Predictions of a model fitted to DFT for known or invented materials (not first-principles results):

When In0.8125Al0.1875P/GaAs0.75Sb0.25 on GaAs(001) is calculated with ML-HSE06 with spin–orbit coupling (remark: this method failed a lab check), the valence band offset ΔEv (positive if lower in GaAs0.75Sb0.25) is -0.84 eV.
We ran ML-HSE06 with spin–orbit coupling on the In0.3125Ga0.6875As0.25Sb0.75/In0.75Al0.25As0.875Sb0.125 interface, pseudomorphic on In0.875Al0.125As(001) (remark: this method failed a lab check) and found that its valence band offset ΔEv (positive if lower in In0.75Al0.25As0.875Sb0.125) is 0.57 eV.
We ran ML-HSE06 with spin–orbit coupling on the CdTe0.1875S0.8125/InP interface, pseudomorphic on InP(001) (remark: this method failed a lab check) and found that its valence band offset ΔEv (positive if lower in InP) is -0.29 eV.
We ran ML-HSE06 with spin–orbit coupling on the In0.5Ga0.5As0.9375Sb0.0625/In0.75Al0.125Ga0.125As interface, pseudomorphic on InAs0.25P0.75(001) (remark: this method failed a lab check) and found that its valence band offset ΔEv (positive if lower in In0.75Al0.125Ga0.125As) is 0.13 eV.
When the Hg0.0625Cd0.75Mg0.1875Se0.3125Te0.6875/MgSe0.8125S0.1875 interface, pseudomorphic on MgS0.125Te0.875(001) is calculated with ML-HSE06 with spin–orbit coupling (remark: this method failed a lab check), the valence band offset ΔEv (positive if lower in MgS0.1875Se0.8125) is 1.15 eV.
We ran ML-HSE06 with spin–orbit coupling on the Al0.6875In0.3125As/InP interface, pseudomorphic on Al0.125Ga0.875As(001) (remark: this method failed a lab check) and found that its valence band offset ΔEv (positive if lower in InP) is 0.07 eV.
When the Ga0.75In0.25As/Ga0.625In0.375P interface, pseudomorphic on In0.875Al0.125P(001) is calculated with ML-HSE06 with spin–orbit coupling (remark: this method failed a lab check), the valence band offset ΔEv (positive if lower in In0.375Ga0.625P) is 0.29 eV.
We ran ML-HSE06 with spin–orbit coupling on the Si0.625Ge0.3125Sn0.0625/Hg0.3125Zn0.6875S0.6875Se0.3125 interface, pseudomorphic on Ge(110) (remark: this method failed a lab check) and found that its valence band offset ΔEv (positive if lower in Hg0.3125Zn0.6875S0.6875Se0.3125) is 1.13 eV.
We ran ML-HSE06 with spin–orbit coupling on the Ga0.875Al0.125As/Zn0.8125Cd0.1875S0.0625Se0.9375 interface, pseudomorphic on GaAs(110) (remark: this method failed a lab check) and found that its valence band offset ΔEv (positive if lower in Zn0.8125Cd0.1875S0.0625Se0.9375) is 0.85 eV.
When the In0.75Ga0.25As0.1875P0.8125/Al0.25Ga0.75As0.4375P0.5625 interface, pseudomorphic on GaAs(001) is calculated with ML-HSE06 with spin–orbit coupling (remark: this method failed a lab check), the valence band offset ΔEv (positive if lower in Al0.25Ga0.75As0.4375P0.5625) is 0.07 eV.
When the InAs/InSb0.4375As0.5625 interface, pseudomorphic on ZnSe(001) is calculated with ML-HSE06 with spin–orbit coupling (remark: this method failed a lab check), the valence band offset ΔEv (positive if lower in InAs0.5625Sb0.4375) is -0.57 eV.
We ran ML-HSE06 with spin–orbit coupling on GaN/Mg0.375Cd0.0625Zn0.5625O on Al0.1875Ga0.8125N(0001) (remark: this method failed a lab check) and found that its valence band offset ΔEv (positive if lower in Mg0.375Cd0.0625Zn0.5625O) is 0.24 eV.
When Al0.875Ga0.125As/InAs0.8125P0.1875 on GaAs(001) is calculated with ML-HSE06 with spin–orbit coupling (remark: this method failed a lab check), the valence band offset ΔEv (positive if lower in InAs0.8125P0.1875) is -0.72 eV.
When the Al0.8125In0.1875As/AlP0.0625As0.9375 interface, pseudomorphic on GaAs(001) is calculated with ML-HSE06 with spin–orbit coupling (remark: this method failed a lab check), the valence band offset ΔEv (positive if lower in AlAs0.9375P0.0625) is 0.22 eV.
When the Ge0.8125Si0.1875/Al0.9375Ga0.0625As0.5P0.375Sb0.125 interface, pseudomorphic on GaAs(001) is calculated with ML-HSE06 with spin–orbit coupling (remark: this method failed a lab check), the valence band offset ΔEv (positive if lower in Al0.9375Ga0.0625As0.5P0.375Sb0.125) is 0.90 eV.
We ran ML-HSE06 with spin–orbit coupling on the AlAs0.1875P0.1875Sb0.625/Zn0.6875Cd0.3125Se0.75Te0.25 interface, pseudomorphic on In0.375Al0.625As(001) (remark: this method failed a lab check) and found that its valence band offset ΔEv (positive if lower in Zn0.6875Cd0.3125Se0.75Te0.25) is 0.70 eV.
When the HgSe/In0.4375Al0.5625P0.625Sb0.375 interface, pseudomorphic on GaSb(001) is calculated with ML-HSE06 with spin–orbit coupling (remark: this method failed a lab check), the valence band offset ΔEv (positive if lower in In0.4375Al0.5625P0.625Sb0.375) is -0.28 eV.
We ran ML-HSE06 with spin–orbit coupling on the AlN/Ga0.8125In0.1875N interface, pseudomorphic on GaN(10−10) (remark: this method failed a lab check) and found that its valence band offset ΔEv (positive if lower in In0.1875Ga0.8125N) is -0.79 eV.
We ran ML-HSE06 with spin–orbit coupling on In0.375Ga0.625As0.875Sb0.125/In0.6875Ga0.3125As0.25P0.75 on In0.625Al0.375As(001) (remark: this method failed a lab check) and found that its valence band offset ΔEv (positive if lower in In0.6875Ga0.3125As0.25P0.75) is 0.36 eV.
We ran ML-HSE06 with spin–orbit coupling on the Ga0.0625In0.9375P/GaP interface, pseudomorphic on InP(001) (remark: this method failed a lab check) and found that its valence band offset ΔEv (positive if lower in GaP) is -0.37 eV.
We ran ML-HSE06 with spin–orbit coupling on GaN/In0.1875Al0.375Ga0.4375N on In0.125Ga0.875N(0001) (remark: this method failed a lab check) and found that its valence band offset ΔEv (positive if lower in In0.1875Al0.375Ga0.4375N) is 0.12 eV.
We ran ML-HSE06 with spin–orbit coupling on the InP/AlSb0.9375As0.0625 interface, pseudomorphic on InP(110) (remark: this method failed a lab check) and found that its valence band offset ΔEv (positive if lower in AlAs0.0625Sb0.9375) is -0.90 eV.
We ran ML-HSE06 with spin–orbit coupling on ZnSe0.25Te0.75/Zn0.3125Cd0.6875S on Zn0.6875Cd0.3125Se(001) (remark: this method failed a lab check) and found that its valence band offset ΔEv (positive if lower in Zn0.3125Cd0.6875S) is 1.43 eV.
We ran ML-HSE06 with spin–orbit coupling on the Al0.6875Ga0.3125As0.1875Sb0.8125/GaSb interface, pseudomorphic on InAs(001) (remark: this method failed a lab check) and found that its valence band offset ΔEv (positive if lower in GaSb) is -0.40 eV.